Estimates, from a fitted model

For each compound: ML-estimated electrical resistivity [μΩ cm]; ML-estimated bulk modulus B [GPa]; ML-estimated formation enthalpy [eV per atom]
Ho₂₆Ru₈O₉: 143 100 -1.51
YbCuAs: 101 79 -0.87
Cr2ZnRu: 35.5 170 -0.08
PrLa₆: 86 27 -0.05
Ta₀.₃Mo₀.₇ (Im3̄m): 6.4 240 -0.15
ErIrCd₆: 28.6 80 -0.25
As₄V: 177 77 -0.23
Ba₂Pt: 61 17 -0.66
CaCr2As2: 51 66 -0.60
HfC₀.₆₇₆₉Ir₀.₂₉₀₁: 58 230 -1.04
Dy₃PbO (Pm3̄m): 103 90 -1.62
Fe₅SiTi₂: 120 190 -0.41
Ce(CoO)₂: 143 140 -1.97
LaTi2As2Rh3: 161 140 -0.98
AlGe₃Ta₄: 95 190 -0.39
Ru₃Se₄: 291 100 -0.38